Calculated results with some random noise added

Task: estimate the approximate HSE06 result for a complex of a H_i interstitial and an extra, interstitial O atom in monoclinic HfO2.
Answer: binding energy (positive if they attract) (H_i(+1) + O_i(+1) → H_i–O_i(+2)) 0.16 eV